## Zn6PdIn5 (space group Cmmm)
ML-DFT-r2SCAN results
predicted band gap Eg: 0.00 eV

## Rh9La2Ge (space group Cmmm)
ML-DFT-HSE06 results
predicted band gap Eg: 0.00 eV

## Bi3GaPt4Ba2 (space group P-4m2)
ML-DFT-r2SCAN results
plasma energy ħω_p: 4.00 eV

## (101) Au7Mn36Ta3Mg surface (space group I4/mmm)
ML-DFT-r2SCAN results
E_vac − EF: 3.98 eV

## (100) Cu2Au surface (space group C2/c)
ML-DFT-r2SCAN results
specific surface energy: 1.31 J/m²

## glassy In2O3-SnO2-Ga2O3 (34.6 mol% In2O3 and 19.2 mol% Ga2O3, balance SnO2)
ML-r2SCAN+rVV10 results
remark: a learned potential made the glass
formation energy per atom (E_form): -1.82 eV per atom

## PtPbSe3 (space group R-3), neutral V(Pt), platinum-rich environment
ML-r2SCAN+rVV10 results
defect formation enthalpy ΔHf: 2.21 eV

## (103) OsCuK2O6 surface (space group I4/mmm), from the bulk band edges
ML-DFT-r2SCAN results
ionization energy: 5.81 eV